* crystalline YTiN2 on amorphous Al2O3: ML-r²SCAN (remark: a learned potential made the glass; this method failed a lab check) eWF 3.17 eV
* TlVCl3 in P63/mmc, at 300 K: ML-r2SCAN+U+rVV10 κL (isotopically pure) 1.05 W/m-K
* junction between In0.0625Al0.9375N and In0.25Al0.375Ga0.375N (substrate: GaN(0001)): ML-HSE06 + spin-orbit coupling (remark: this method failed a lab check) valence-band edge of In0.0625Al0.9375N above that of In0.25Al0.375Ga0.375N -0.56 eV
* C7H8Cl2Pt in C2/c, #15, (11-1) surface plane: ML-r2SCAN+rVV10 surface energy γ 0.11 J/m²
* amorphous silicon strontium aluminum boron oxynitride (Si0.42Sr0.2Al0.2B0.18O0.675N0.623): ML-r2SCAN+rVV10 (remark: a learned potential made the glass) density (d) 3.12 g/cm³
* Ti3Au/Al2O3: ML-r²SCAN (remark: a learned potential made the glass; this method failed a lab check) eWF 3.84 eV
* monoclinic MoO2(010)/hexagonal AlN(10-10): ML-r2SCAN+rVV10 (remark: this method failed a lab check) work per unit area to separate the interface into two free surfaces 1.90 J/m²
* Ba3 Br1 O2 in P2_1/m, #11: ML-HSE estimated VBM–CBM gap 0.00 eV